Values estimated by a neural network for known or invented materials (not first-principles results).

At the ML-r2SCAN+rVV10 level, a Co2MnSi (110)/BaCeO3 (010) stack (remark: this method failed a lab check) shows a work of separation of 1.22 J m⁻².

According to ML-r2SCAN+U+rVV10, NpHgO4 [Immm] has a ΔEf of -2.07 eV per atom.

At the ML-DFT (r2SCAN) level, Ag3Ga3Mg2Dy [C2/m] shows a bare plasma frequency ωpl of 4.84 eV.

According to ML-DFT (r2SCAN), La6Ge2RuS14 [P3] has a shear modulus of 32.0 GPa.

At the ML-r2SCAN+rVV10 level, SrLi2GeTe4 [I-42m] shows a predicted VBM–CBM gap of 0.39 eV.

At the ML-DFT (r2SCAN) level, OsSn4NiCu4Sr3 [Immm] shows a shear modulus of 32.2 GPa.

At the ML-DFT (r2SCAN) level, Ge3O7 [P-1] shows a ΔEf of -1.52 eV per atom.

According to ML-r2SCAN+rVV10 with HSE06 band edges, P4/nmm CaHI(001) on P63/mmc MoTe2(0001) has a valence band offset (CaHI relative to MoTe2) of -1.62 eV.

At the ML-hybrid DFT (HSE06) level, chlorine substituting for oxygen in W4Gd2O15 [P21/c] (remark: further charges may be stable) shows a transition level ε(+/0) measured from the VBM of 3.93 eV.

According to ML-r2SCAN with HSE06 band edges, the VP4/c-BN (001) contact (remark: this method failed a lab check) has a barrier height ΦBn of 3.03 eV.

At the ML-DFT (r2SCAN) level, the Cd_P + P_Cd antisite pair in CdP2 [C2/c] (charge: 0) shows a close anti-site pair energy of 2.56 eV.

At the ML-r2SCAN+rVV10 level, Sc3AsO6 [P21/c] shows a direction-averaged phonon thermal conductivity of the isotopically pure crystal at 300 K from the Boltzmann transport equation with r2SCAN of 3.7 W/m-K.

According to ML-DFT (r2SCAN), the O impurity in Ag at T = 600 K has an intergranular segregation free energy of -0.36 eV.

According to ML-r2SCAN+rVV10, amorphous Ge26S26Se20Te28 (remark: a learned potential made the glass) has a mass per unit volume of 4.17 g/cm^3.

According to ML-DFT (r2SCAN), a neutral Ho vacancy in Ho4CuNiO8 [I4/mmm] (Ho-rich) has a defect formation energy of 11.56 eV.

According to ML-r2SCAN+rVV10, from the Fermi surface, Ru4Ga2Ca3Li3 [Fm-3m] has an average unscreened plasma frequency of 3.28 eV.

At the ML-r2SCAN+rVV10 with HSE06 band edges level, Sc(0001) on BaWO4(001) (scheelite structure) shows a barrier height ΦBn of 1.12 eV.

At the ML-DFT (r2SCAN) level, InRhSr2N [P4/mmm] shows a shear modulus of 32.5 GPa.

At the ML-hybrid DFT (HSE06) level, Ag5InVMn3Te8 [P21] shows a predicted VBM–CBM gap of 1.11 eV.

At the ML-DFT (r2SCAN) level, ordered Ga0.125Al0.875Sb [P3m1] shows an effective mass of electrons of 0.216 m0.

According to ML-DFT (r2SCAN), Ga2Y3Ca3Ba4 [Im-3m] has a predicted VBM–CBM gap of 0.00 eV.

According to ML-DFT (LDA), the (321) surface of Sc5In2Al [I4/mcm] has an E_vac − EF of 3.82 eV.

At the ML-RPBE level, a (110) slab of Au2Ag5Te4 [C2/m] shows a RPBE-calculated oxygen adsorption energy ΔE_O* of 2.02 eV.

According to ML-r2SCAN+U and HSE06, HgMoS4 [C2/c] has a static k value of 11.2.

According to ML-r2SCAN+rVV10 with HSE06 band edges, an interstitial hydrogen atom in TiS3 [P21/m] (remark: further charges may be stable) has a transition level ε(+/0) measured from the VBM of 0.94 eV.

At the ML-DFT (r2SCAN) level, amorphous Si71Ti16Sr13 oxide (remark: a learned potential made the glass) shows a dielectric constant κ (static) of 6.59.

At the ML-hybrid DFT (HSE06) level, amorphous Ge31S40Se29 (remark: a learned potential made the glass) shows a predicted electronic gap not counting tail states of 2.69 eV.

According to ML-r2SCAN+rVV10, ordered Mg0.75Zn0.25S [P-43m] has a direction-averaged phonon thermal conductivity of the isotopically pure crystal at 300 K from the Boltzmann transport equation with r2SCAN of 18.8 W/m-K.

At the ML-DFT (r2SCAN) level, a VSi gate electrode on amorphous ZrO2 (remark: a learned potential made the glass; this method failed a lab check) shows a gate electrode EWF of 4.09 eV.

At the ML-DFT (r2SCAN) level, the Mn_Ti + Ti_Mn antisite pair in MnTi2C [R-3m] (charge: 0) shows a close anti-site pair energy of 1.19 eV.

At the ML-GW (G0W0@r2SCAN) level, BaW2TeO9 [P21] shows a predicted VBM–CBM gap of 5.38 eV.

According to ML-DFT (r2SCAN), CdO3 [Aea2] has an effective mass of electrons of 1.05 m0.